Machine-learning estimates (not first-principles results):

| formula | space group | case | theory | remark | result |
|---|---|---|---|---|---|
| NiSi$_{2}$ (111) with a ZrTe$_{3}$ (001) overlayer | - | - | ML-r2SCAN+rVV10 | this method failed a lab check | work of separation 0.66 J m-2 |
| Mg$_{2}$Yb$_{3}$O(001) slab | C2/c, monoclinic | - | ML-r2SCAN | - | surface energy 0.80 J m-2 |
| BaSHF | P6$_{3}$mc, hexagonal | - | ML-r2SCAN+rVV10 | - | estimated bandgap energy 4.00 eV |
| Ta$_{3}$Sb on top of HfO$_{2}$, interfacial oxygen 4.5 nm⁻² | - | - | ML-r2SCAN | a learned potential made the glass | rigid work of separation 2.61 J m-2 |
| ThNaCsBr$_{6}$ | P$\bar{3}$1c, trigonal | - | ML-r2SCAN+rVV10 | - | effective mass of electrons 35 m₀ |
| SnSc$_{5}$ | Cmmm, orthorhombic | - | ML-r2SCAN | - | formation enthalpy -0.27 eV atom⁻¹ |
| Mo$_{5}$Si$_{3}$ (101) deposited on BaSe (100), lattice match 2 | - | - | ML-r2SCAN+rVV10 with HSE06 band edges | this method failed a lab check | n-SBH 0.41 eV |
| CaCu2SnSe4 | Ima2 | - | ML-HSE06 with spin-orbit coupling where it matters, averaged at 300 K | - | HSE06 mean hole effective mass m$_{h}$* 0.87 m₀ |
| bilayer PdB2S6 | - | - | ML-r2SCAN+rVV10 | this method failed a lab check | work of separation 0.297 J m-2 |
| amorphous tungsten lead tellurium oxide (Pb/(W+Pb+Te) = 0.38, Te/(W+Pb+Te) = 0.13) | - | - | ML-r2SCAN+rVV10 | a learned potential made the glass | density 7.13 g/cc |
| As (0001)–single-layer Bi$_{2}$Se$_{3}$ interface | - | - | ML-r2SCAN+rVV10 with HSE06 band edges | this method failed a lab check | n-SBH -0.67 eV |
| Rb2Sn2O3 | P42/nnm | (001) surface | ML-r2SCAN | - | ionisation energy 2.67 eV |
| GaNaTe2 | Fdd2 | - | ML-r2SCAN and r2SCAN+rVV10 | - | static dielectric constant κ 10.5 |
| crystalline Ti$_{3}$HfN$_{4}$ on top of ZrO$_{2}$ | - | - | ML-r2SCAN | a learned potential made the glass; this method failed a lab check | effective workfunction Φ$_{eff}$ 3.60 eV |
| TlI (001) on top of Sn$_{3}$Ge (112) [P$\bar{4}$m2] [diamond structure (110)] | - | - | ML-r2SCAN+rVV10 with HSE06 band edges | - | band offset VBM(TlI) − VBM(Sn$_{3}$Ge) -1.75 eV |
| C$_{14}$H$_{14}$CdCl$_{2}$N$_{2}$O$_{4}$ | P$\bar{1}$, triclinic | - | ML-r2SCAN+rVV10 | - | effective mass of electrons 7.5 m₀ |